Rough figures, taken from calculations and perturbed at random

{"compound": "baddeleyite (ZrO2)", "system": "complex of Ge at a Zr site and an Y_Zr substitution", "method": "approximate HSE06", "binding energy of the neutral pair [eV]": 0.65}
{"compound": "monoclinic HfO2", "system": "Ti at a site normally held by Hf as a nearest neighbour of Li at an interstitial site", "method": "approximate HSE06", "ε(0/-1) above the valence band maximum [eV]": 4.35}
{"compound": "monoclinic Ga2O3", "system": "one F atom in place of a host O atom and Mg on the Ga sublattice on neighbouring sites", "method": "approximate HSE06", "binding energy for E_F pinned at mid-gap [eV]": 0.25}
{"compound": "wurtzite AlN", "system": "Ca on Al's site next to Zr on Al's site", "method": "approximate HSE06", "ε(+1/0) referenced to the valence band edge [eV]": 0.92}
{"compound": "alpha-Al2O3", "space_group": "R-3c", "system": "Al vacancy beside N at an O site", "method": "approximate HSE06", "remark": "N_O–v_Al(-4) may not be converged; N_O–v_Al can rearrange into a lower defect; v_Al can rearrange into a lower defect", "fixed-charge binding energy for N_O(-1) + v_Al(-3) → N_O–v_Al(-4) [eV]": -1.38}
{"compound": "HfZrO4", "space_group": "Pc", "system": "W substituting for Hf with Ga substituting for Hf as its nearest neighbour, an ordered alloy", "method": "approximate HSE06", "remark": "some electrons of Ga_Hf–W_Hf(-7) may be the host's own; Ga_Hf–W_Hf(-7) may not be converged; the host may rearrange around Ga_Hf–W_Hf(-7); some electrons of Ga_Hf(-3) may be the host's own; the host may rearrange around Ga_Hf(-3); some electrons of W_Hf(-4) may be the host's own; a level of Ga_Hf–W_Hf may be missing", "binding energy (positive if they attract) (Ga_Hf(-3) + W_Hf(-4) → Ga_Hf–W_Hf(-7)) [eV]": -0.79}